Properties predicted by machine learning for materials that may not exist:

We ran ML-HSE on a V_{Rh} center in SbRhS (P213, No. 198) (remark: further charges may be stable) and found that its (0/-) defect level above the top of the valence band is 0.70 eV.
When bilayer Bi2Te2Se is calculated with ML-r2SCAN+rVV10 (remark: this method failed a lab check), the work of separation W_sep is 0.294 J m-2.
When the (150) surface of CsErZnO3 (Cmcm) is calculated with ML-r²SCAN (remark: 4f levels left out), the ionization potential is 4.03 eV.
We ran ML-r²SCAN on the (100) NbPd2 surface (Fm-3m, No. 225) and found that its work function φ is 4.61 eV.
When Lu2RuO5 (Pnma) is calculated with ML-HSE, the high-frequency dielectric constant is 5.21.
When Tc3YSr4O12 (Cmce, No. 64) is calculated with ML-r²SCAN, the E_f is -2.65 eV/atom.
When a V_{Ag} center in TaAg3S4 (P-43m, No. 215) (in the growth that favours it most) is calculated with ML-r2SCAN+rVV10 with HSE06 band edges (remark: further charges may be stable), the E_form (E_F at midgap) is 0.19 eV.
When KCr3Mo2O14H6 (R-3m, No. 166) is calculated with ML-r2SCAN+U (remark: without LO-TO splitting), the maximum zone-center phonon frequency (no LO-TO splitting) is 3572 cm^-1.
We ran ML-r2SCAN+rVV10 on Sc2O2Se (P-3m1, No. 164) (temperature: 300) and found that its mean κ_lat at 300 K with no phonon–isotope scattering (r2SCAN phonon BTE) is 14.2 W/(m·K).
We ran ML-r2SCAN+rVV10 with HSE06 band edges on 1L α-In2Se3 (tetrahedral In down) on a PtTe2 electrode (remark: this method failed a lab check) and found that its φ_Bn is 0.39 eV.
When melt-quenched amorphous LaSeS (atomic ratio La:Se:S = 11:72:17) is calculated with ML-r²SCAN (remark: a learned potential made the glass), the total dielectric constant (electronic + ionic) is 11.1.
When melt-quenched amorphous Ti29.6B4.4O65.9 is calculated with ML-r²SCAN (remark: a learned potential made the glass), the total dielectric constant (electronic + ionic) is 27.0.